Estimates, from a fitted model

# ML-estimated Poisson's ratio; ML-estimated volume per atom [Å³]
CrMnNi is 0.27 12.48
Mg3Al2Ti3O12 is 0.29 10.14
Cu₂Ga₀.₄₇Sn₀.₅₃Te₃ is 0.31 27.1
GaH₁₃N₂Zr₄ is 0.26 8.54
Ti₄GeSr₄N is 0.26 25.1